# Surrogate-model predictions for real and hypothetical materials

trigonal ZnSiS2 (P-3m1) | ML-DFT-r2SCAN | electronic contribution to the dielectric constant from r2SCAN: 7.35
Sr3Nb2O8 (I-4m2) | ML-DFT-r2SCAN | high-frequency relative permittivity: 3.28
GeSi13C14 (Pmm2) | ML-DFT-r2SCAN | electronic contribution to the dielectric constant from r2SCAN: 6.73
orthorhombic K2PtO3 (Cmc21) | ML-DFT-r2SCAN | electronic contribution to the dielectric constant from r2SCAN: 4.06